Learned estimates of DFT results for real and hypothetical materials (not simulated directly).

| crystal | symmetry | method | remark | result |
|---|---|---|---|---|
| (11-21)-oriented trigonal Ga<sub>3</sub>BC<sub>3</sub> surface | P-3c1 | ML-r²SCAN | - | specific surface energy 1.2 J m⁻² |
| (301)-oriented tetragonal Pd<sub>5</sub>AgBi<sub>2</sub> surface | I4/mmm | ML-r²SCAN | - | WF 4.4 eV |
| Mg3Sn on amorphous Al2O3 | - | ML-r²SCAN | a learned potential made the glass; this method failed a lab check | gate electrode EWF 3.3 eV |
| Rb2Cu2C12O12·2H2O | P21/c | ML-r2SCAN+rVV10 | - | electron effective mass 13 m_0 |
| orthorhombic NaMnAlO<sub>4</sub> | Pmmn | ML-HSE | - | high-frequency dielectric constant 3.7 |
| orthorhombic CsSr<sub>2</sub>BiO<sub>5</sub> | Immm | ML-r²SCAN | - | static dielectric constant ε<sub>0</sub> 14 |
| a-Ge<sub>0.41</sub>Si<sub>0.27</sub>As<sub>0.24</sub>Se<sub>0.08</sub> | - | an ML model of a learned potential | - | mass density 4.4 g/cm^3 |
| amorphous Si55Al23H22 at 2.310 g/cm³ | - | ML-r²SCAN | a learned potential made the glass | dielectric constant κ (static) 15 |